Surrogate-model predictions

crystal; theory; remark; work of separation [J/m²]
Ta₄AlC₃(0001) [P6₃/mmc]/Cu(111) [Fm3̄m]; surrogate r2SCAN+rVV10; -; 4.3
ScS(100) [Fm3̄m]/BN(100) [F4̄3m]; surrogate r2SCAN+rVV10; this method failed a lab check: work of separation; 2.5
P63/mmc InGaO3(10-10) on R-3m KErS2(0001); surrogate r2SCAN+rVV10; -; 0.5
Im-3m Mo(100) on Fm-3m Cu(100); surrogate r2SCAN+rVV10; -; 3.7
ScAlO₃(110) [Pnma]/TeO₃(0001) [R3̄c]; surrogate r2SCAN+rVV10; -; 2.3
I4/mmm NbGa3(001) on I-4 Cu2ZnSnS4(100); surrogate r2SCAN+rVV10; this method failed a lab check: work of separation; 1.8
BiNbO₄(100) [Pnna]/CaNb₂O₄(010) [Pbcm]; surrogate r2SCAN+rVV10; -; 1.6
V₅Si₃(110) [I4/mcm]/NbAu₂(101̄0) [P6/mmm]; surrogate r2SCAN+rVV10; -; 4.6